CsNiCl3-type caesium cadmium bromide, Sr atom occupying a Cs lattice site, growth conditions giving the lowest defect formation energy / ML-r²SCAN+rVV10 with HSE06 band edges (remark: further charges may be stable) / formation energy with Fermi level at valence band top (charge 0) 1.95 eV